Formula & Symmetry & Functional & Result \\
\hline
Mg3Rh2Ag4 & P-3m1 & ML-r²SCAN & average imaginary part of the interband relative permittivity (800–2500 nm) 34.3 \\
Ba3Ru2P4 & R-3 & ML-r²SCAN & reflectance at 450 nm 35.5 % \\